Formula & Space group & Theory & Optical permittivity ε_opt \\
\hline
Ba2TeSe & R-3m & ML-HSE06 hybrid DFT & 5.02 \\
BeTh2S5 & C2/c & ML-HSE06 hybrid DFT & 6.83 \\